ML-HSE06 predicts that ordered GaTe$_{0.5}$Se$_{0.5}$ [R3m, No. 160] has an estimated bandgap energy of 1.16 eV.